Formula	Symmetry	Functional	Birefringence Δn
hexagonal actinium bromide	No. 176	ML-HSE06	0.051
rhombohedral MoNi2TiKO9	No. 146	ML-r²SCAN+U and HSE06	0.548
monoclinic CrMgFe2O6	No. 12	ML-r²SCAN+U and HSE06	0.379
hexagonal AgRb3O	No. 194	ML-r²SCANh, of the electrons alone, at long wavelengths	0.098
triclinic CuRb3O3	No. 2	ML-r²SCANh, of the electrons alone, at long wavelengths	0.374
cubic Pb2Na2O3	No. 199	ML-HSE06, of the electrons alone, at long wavelengths	0.000
monoclinic Mg3P3N7	No. 13	ML-HSE06	0.074
tetragonal yttrium fluorosulfide	No. 102	ML-r²SCAN and r²SCAN+rVV10	0.249
monoclinic YAgBaSe3	No. 11	ML-HSE06	0.133
triclinic MoSn15Bi16O56	No. 2	ML-HSE06	0.055
monoclinic BeAuLa3S7	No. 8	ML-r2SCAN	0.217
tetragonal Ag5AsO4Te	No. 129	ML-r2SCAN	0.126
Pb2Te3	C2/c	ML-r²SCAN, of the electrons alone, at long wavelengths	0.676
monoclinic H2Sc6O9F2	No. 9	ML-r2SCAN	0.048
triclinic Ca4SeTi3Ge4O20	No. 2	ML-PBE0, of the electrons alone, at long wavelengths	0.138
monoclinic Cr2CoMgO8	No. 12	ML-HSE06	0.128